Learned estimates of DFT results for real and hypothetical materials

Q: What does ML-r2SCAN give for Ti₃C₂O(201̄) [C2/m]?
A: The surface energy per unit area is 1.69 J m-2.

Q: What does ML-HSE06 give for strontium cobalt platinum oxide (Sr₂CoPtO₆) [P2₁/c]?
A: The predicted band-gap energy is 0.09 eV.

Task: estimate the ML-r2SCAN+U result for MgV3O5 [P21/m].
Answer: modulus of rigidity 89 GPa

Task: estimate the ML-r2SCAN+rVV10 result for SrNp7As9O7 [P1].
Answer: E_f -2.13 eV per atom

Task: estimate the ML-r2SCAN+rVV10 result for Po₄H₄F₄O₈ [P1̄].
Answer: m_e* 0.85 m_e

Q: What does ML-r2SCAN+U give for niobium manganese iridium oxide (Nb₂MnIrO₈) [Cmmm]?
A: The modulus of rigidity is 86 GPa.

Q: What does ML-r2SCAN give for MoGa12 [P63/mcm]?
A: The electron-phonon resistivity at 300 K is 36.3 uOhm cm.

Task: estimate the ML-r2SCAN+rVV10 with HSE06 band edges result for a Se vacancy defect in tin selenide (SnSe₂) [P2₁/c] (remark: further charges may be stable).
Answer: transition level ε(0/−1) measured from the VBM 1.85 eV

Task: estimate the ML-HSE06 result for LaZr3Ag2F17 [P1].
Answer: predicted band-gap energy 5.39 eV

Q: What does ML-r2SCAN on a learned potential's paths give for S diffusion via vacancies in zinc iron sulfide (ZnFe₃S₆) [Fmmm] (path: the easiest)?
A: The migration barrier is 0.86 eV.

Q: What does an ML model of a dielectric-dependent hybrid + SOC give for SrZr0.5Ti0.5O3/Sr0.5Ca0.5HfO3 on SrHfO3(001) (remark: this method failed a lab check)?
A: The E_v(first layer) - E_v(second layer) is 0.41 eV.

Q: What does ML-r2SCAN give for Co–Nb amorphous alloy (79 at.% Co and 21 at.% Nb) (remark: a learned potential made the glass)?
A: The volumetric mass density is 8.92 g cm⁻³.